Surrogate-model predictions

{"formula": "silicon", "case": "P atom occupying a Si site next to an extra, interstitial C atom", "xc": "ML-HSE06", "remark": "shallow levels aren't counted", "location of ε(+1/0) above the valence band edge [eV]": 0.57}
{"formula": "β-Si3N4", "case": "Hf on the Si site paired with a vacant N site", "xc": "surrogate HSE06", "remark": "shallow levels aren't counted", "transition level above valence band (-1/-2) [eV]": 4.34}